Estimates, from a fitted model

Columns: ML-estimated C44 [GPa]; ML-estimated hardness [GPa]; ML-estimated thermal conductivity [W/(m K)]; ML-estimated shear modulus [GPa]; ML-estimated formation enthalpy [eV/atom]
lutetium gallium oxide (Lu3GaO6) 69, 11.9, 5.1, 75, -3.51
yttrium sulfide (Y3S2) 38.9, 3.59, 15.1, 42, -1.84
Mo5SiGe2 106, 9.9, 12.5, 110, -0.26
Ti(WO4)2 28.7, 5.2, 3.70, 33, -2.46
lanthanum samarium indium oxide (La2.7Sm0.3InO0.87) 32.5, 2.63, 18.0, 34, -1.45
N0.85O0.15 4.06, 1.06, 2.28, 4.1, 0.53
Ba2Sm2Pb7O19 44.3, 5.4, 1.25, 46, -1.79
N0.99Ga0.01 0.89, 0.470, 1.70, 1.7, 0.18
Zr0.76Mo0.24 intermetallic 25.0, 3.04, 11.2, 30, -0.06
lead magnesium niobium selenide (PbMg0.5Nb0.5Se3) (#221) 18.5, 1.57, 0.59, 20, -0.75
Cr0.52W0.48 intermetallic 119, 6.2, 95, 140, 0.05
strontium lithium fluoride (SrLiF3) 50, 1.51, 3.51, 47, -3.83
Ge3As4 (#176) 29.8, 4.34, 4.92, 27, -0.06
Ho2Zr0.08Ti1.92O7 97, 11.6, 1.85, 100, -3.65
Mn0.98Mg0.007V0.003Ca0.01CO3 43.2, 2.40, 4.28, 47, -1.86
BaCaCr2O8 19.7, 3.60, 2.98, 24, -2.46